Ca2SnS4 (P2_1/m), N_Sn by ML-r2SCAN+rVV10 with HSE06 band edges (remark: further charges may be stable) → charge-state transition level (0/-1) referenced to the VBM 1.39 eV
BaZnF4 (Cmc2_1), Na_Ba by ML-r2SCAN with HSE06 band edges (remark: further charges may be stable) → charge-state transition level (0/-1) referenced to the VBM 1.72 eV